According to ML-HSE06 with spin–orbit coupling, InAs/Cd0.6875Zn0.3125Se (substrate: GaSb(110)) (remark: this method failed a lab check) has a conduction band offset (Zn0.3125Cd0.6875Se relative to InAs) of 0.3 eV.
At the ML-HSE06 with spin–orbit coupling level, Ga0.6875In0.3125P/Ge0.09375Si0.90625 (substrate: Si0.21875Ge0.78125(001)) (remark: this method failed a lab check) shows a conduction band offset (Si0.90625Ge0.09375 relative to In0.3125Ga0.6875P) of -0.8 eV.
According to ML-HSE06 with spin–orbit coupling, Al0.9375In0.0625P/GaSb (substrate: InAs(110)) (remark: this method failed a lab check) has a conduction band offset (GaSb relative to In0.0625Al0.9375P) of 0.6 eV.
According to ML-HSE06 with spin–orbit coupling, AlSb/Ga0.625Al0.375N (substrate: Al0.1875Ga0.8125N(10−10)) (remark: this method failed a lab check) has a conduction band offset (Al0.375Ga0.625N relative to AlSb) of 0.5 eV.
At the ML-HSE06 with spin–orbit coupling level, CdSe/Ga0.25In0.75P (substrate: Zn0.125Cd0.875Se(001)) (remark: this method failed a lab check) shows a conduction band offset (In0.75Ga0.25P relative to CdSe) of 0.3 eV.
According to ML-HSE06 with spin–orbit coupling, Al0.4375Ga0.5625As0.6875P0.3125/Ge0.21875Si0.78125 (substrate: Si0.71875Ge0.28125(001)) (remark: this method failed a lab check) has a conduction band offset (Si0.78125Ge0.21875 relative to Al0.4375Ga0.5625As0.6875P0.3125) of -0.4 eV.
At the ML-HSE06 with spin–orbit coupling level, Ga0.5625In0.4375As/Al0.875Ga0.125As0.5625P0.4375 (substrate: GaAs0.875Sb0.125(001)) (remark: this method failed a lab check) shows a conduction band offset (Al0.875Ga0.125As0.5625P0.4375 relative to In0.4375Ga0.5625As) of 0.3 eV.
According to ML-HSE06 with spin–orbit coupling, Ga0.3125Al0.6875Sb/Al0.0625In0.9375As (substrate: InP(001)) (remark: this method failed a lab check) has a conduction band offset (In0.9375Al0.0625As relative to Al0.6875Ga0.3125Sb) of -1.0 eV.
According to ML-HSE06 with spin–orbit coupling, ZnSe0.75Te0.25/GaAs0.875Sb0.125 on In0.25Al0.75As(001) (remark: this method failed a lab check) has a conduction band offset (GaAs0.875Sb0.125 relative to ZnSe0.75Te0.25) of -0.3 eV.
At the ML-HSE06 with spin–orbit coupling level, Al0.75In0.25As/In0.5Al0.3125Ga0.1875P (substrate: Ge(001)) (remark: this method failed a lab check) shows a conduction band offset (In0.5Al0.3125Ga0.1875P relative to In0.25Al0.75As) of 0.0 eV.
At the ML-HSE06 with spin–orbit coupling level, Ga0.1875In0.8125P/In0.5Al0.5As0.5625P0.4375 (substrate: GaAs(001)) (remark: this method failed a lab check) shows a conduction band offset (In0.5Al0.5As0.5625P0.4375 relative to In0.8125Ga0.1875P) of 0.3 eV.
At the ML-HSE06 with spin–orbit coupling level, Cd0.5Zn0.5Se/Ga0.6875In0.3125As (substrate: GaAs(001)) (remark: this method failed a lab check) shows a conduction band offset (In0.3125Ga0.6875As relative to Zn0.5Cd0.5Se) of 0.0 eV.